Crystal	Space group	System	Functional	Formation energy [eV]
La2CuGaO6	Cm, no. 8	neutral point defect V_O, oxygen-rich environment	ML-r2SCAN	1.31
Ca3Ge2Zn	Pnma, no. 62	neutral point defect V_Ge, germanium-rich environment	ML-r2SCAN	2.36
Na2Ta4O11	R-3c, no. 167	neutral point defect V_Na, sodium-rich environment	ML-r2SCAN	5.07
BaYLiS3	Cmcm, no. 63	neutral point defect V_S, sulfur-rich environment	ML-r2SCAN	4.81
NdOF	P4/nmm	neutral Nd vacancy, Nd-rich	ML-r2SCAN	13.23
VTeO4	Cmmm	neutral Te vacancy, Te-rich	ML-r2SCAN+U	2.14
Na5In2O6	P-31m	neutral O vacancy, O-rich	ML-r2SCAN	0.14
Cr3Ga	Pm-3n, no. 223	neutral point defect V_Ga, gallium-rich environment	ML-r2SCAN	2.63
Y3CN	C2/m, no. 12	neutral point defect V_C, carbon-rich environment	ML-r2SCAN	1.40
LiHf4N5	Immm, no. 71	neutral point defect V_N, nitrogen-rich environment	ML-r2SCAN	3.97
NdCu2Zn9	I41/amd, no. 141	neutral point defect V_Cu, copper-rich environment	ML-r2SCAN	0.86
Cu2ZnIn2O5	Cm, no. 8	neutral point defect V_Zn, zinc-rich environment	ML-r2SCAN	3.36
Al3Cd3Si3As3S10	R3m, no. 160	neutral point defect V_As, arsenic-rich environment	ML-r2SCAN	1.96
InTiWN2	C2/m, no. 12	neutral point defect V_Ti, titanium-rich environment	ML-r2SCAN	3.71
Fe21Si6Al25Sn2	Pmmm, no. 47	neutral point defect V_Fe, iron-rich environment	ML-r2SCAN	0.34
RhIrAs6	C2/m, no. 12	neutral point defect V_Ir, iridium-rich environment	ML-r2SCAN	3.92
Be3N2 (beryllium nitride)	Pn-3m, no. 224	neutral point defect V_Be, beryllium-rich environment	ML-r2SCAN	3.65
La4Ni2InGe4	C2/m, no. 12	neutral point defect V_La, lanthanum-rich environment	ML-r2SCAN	3.58
La2Rh3Ge5	Ibam, no. 72	neutral point defect V_Ge, germanium-rich environment	ML-r2SCAN	1.73
Ti2MnLiAs2O2	P-4m2	neutral O vacancy, O-rich	ML-r2SCAN	5.52
ZnPdMn2O6	Cmmm, no. 65	neutral point defect V_O, oxygen-rich environment	ML-r2SCAN	2.44
NbCu2Zn	P4/mmm, no. 123	neutral point defect V_Cu, copper-rich environment	ML-r2SCAN	1.22
CaAs2O6	Pbcn	neutral O vacancy, O-rich	ML-r2SCAN	3.21
PbPt2Al4O11	P63mc, no. 186	neutral point defect V_O, oxygen-rich environment	ML-r2SCAN	2.98